LaCrFeGe2 (space group Cm) by ML-r²SCAN => ω$_{p}$ 1.45 eV